ML-HSE06 with spin–orbit coupling predicts that Hg0.625Cd0.375Se0.3125Te0.6875/CdTe on CdTe(001) (remark: this method failed a lab check) has a conduction band step from Hg0.625Cd0.375Se0.3125Te0.6875 to CdTe of 0.97 eV.